Crystal & Theory & Remark & Hole barrier [eV] \\
\hline
orthorhombic Pb3O4(100) covered by cubic NdB6(111) & ML-r2SCAN+rVV10 with HSE06 band edges & this method failed a lab check; 4f levels left out & 1.7 \\
cubic ZnSe(110) covered by cubic Nb3Ge(110) & ML-r2SCAN+rVV10 with HSE06 band edges & this method failed a lab check & 1.6 \\